crystal	symmetry	system	functional	result
TiMoSi2	P4/mbm	(201) surface	ML-r2SCAN	O adsorption energy (r2SCAN) -1.8 eV
ordered Hf0.25Ti0.75N	I4/mmm	(100) surface	an ML model of the study of adsorption in HSE06 (starting from r2SCAN's structures)	adsorption energy E_ads of CO calculated with the HSE06 hybrid functional -0.8 eV
CaCu3Al2	Cmmm	(110) surface	ML-r2SCAN	S adsorption energy (r2SCAN) -2.7 eV
YCu6O8	Fm-3m	(111) surface	ML-RPBE	adsorption energy of atomic nitrogen at the GGA-RPBE level 2.2 eV
TiCoIrIn	F-43m	(110) surface	an ML model of the study of adsorption in HSE06+D4 (starting from r2SCAN's structures)	E_ads of CO (HSE06+D4) -2.4 eV
ThScPt4	F-43m	(311) surface	ML-RPBE	adsorption energy of atomic oxygen at the GGA-RPBE level -2.2 eV
TaPd3Au2	Cmmm	(010) surface	an ML model of the study of adsorption in HSE06 (starting from r2SCAN's structures)	adsorption energy E_ads of COOH calculated with the HSE06 hybrid functional -0.3 eV
Th3ZrN4	R-3m	(10-11) surface	ML-RPBE	adsorption energy of atomic chlorine at the GGA-RPBE level -2.7 eV
BaPt5S	P4/mmm	(001) surface	ML-RPBE	RPBE-calculated adsorption energy E_ads for CH3 0.8 eV
Pd2ZnSiTeSe3	Cm	(31-2) surface	an ML model of the study of adsorption in HSE06 (starting from r2SCAN's structures)	adsorption energy E_ads of CH3 calculated with the HSE06 hybrid functional 0.4 eV
SrPt2CuAl	I-4m2	(103) surface	ML-r2SCAN	adsorption energy of H2O calculated with the r²SCAN functional -0.8 eV
trimolybdenum silicide	Pm-3n	(310) surface	ML-BEEF-vdW, on RPBE's structures	energy of adsorption Ead of hydrogen at the BEEF-vdW level -0.7 eV